Surrogate-model predictions

F-43m ScAuSn(100) on Pa-3 RuS2(100) by estimated r2SCAN+rVV10 → interface separation energy 1.22 J/m2
tetragonal Zr$_2$Ni(110)/monoclinic Nb$_6$C$_5$(11$\bar{1}$) interface by estimated r2SCAN+rVV10 → interface separation energy 4.21 J/m2
orthorhombic CaH$_2$(001)/cubic InAs(110) interface by estimated r2SCAN+rVV10 → interface separation energy 0.88 J/m2
MoSi2-type TaNi$_2$(001)/cubic MgSe$_2$(110) interface by estimated r2SCAN+rVV10 (remark: this method failed a lab check: work of separation) → interface separation energy 2.7 J/m2
tetragonal TaO$_2$(100)/cubic SnTe(100) interface by estimated r2SCAN+rVV10 (remark: this method failed a lab check: work of separation) → interface separation energy 0.41 J/m2
cubic NdSe(100)/hexagonal MgB$_2$(10$\bar{1}$0) interface by estimated r2SCAN+rVV10 → interface separation energy 2.05 J/m2
tetragonal RbN$_3$(001)/cubic SrSe(100) interface by estimated r2SCAN+rVV10 → interface separation energy 0.49 J/m2
orthorhombic Ir$_2$Si(010)/tetragonal MoSi$_2$(101) interface by estimated r2SCAN+rVV10 → interface separation energy 4.16 J/m2
R-3c AlF3(11-20) on P4/nmm LaOBr(001) by estimated r2SCAN+rVV10 → interface separation energy 0.48 J/m2
cubic SrMg(110)/double perovskite Ca$_3$WO$_6$(10$\bar{1}$) interface by estimated r2SCAN+rVV10 (remark: this method failed a lab check: work of separation) → interface separation energy 1.77 J/m2
Pm-3m Ti3AlC(100) on Pm-3m ScPd3(100) by estimated r2SCAN+rVV10 → interface separation energy 4.75 J/m2
cubic ZrB$_{12}$(110)/marcasite-type CuSe$_2$(010) interface by estimated r2SCAN+rVV10 → interface separation energy 1.99 J/m2
cubic HoTl(110)/cubic Laves phase YPt$_2$(110) interface by estimated r2SCAN+rVV10 → interface separation energy 3.12 J/m2
hexagonal PbI$_2$(0001)/tetragonal LaOF(101) interface by estimated r2SCAN+rVV10 → interface separation energy 0.23 J/m2
orthorhombic TaNi$_3$(100)/body-centered tetragonal In(101) interface by estimated r2SCAN+rVV10 → interface separation energy 2.55 J/m2
orthorhombic Cu$_3$Sn(001)/tetragonal Ba$_2$ZrO$_4$(001) interface by estimated r2SCAN+rVV10 (remark: this method failed a lab check: work of separation) → interface separation energy 0.97 J/m2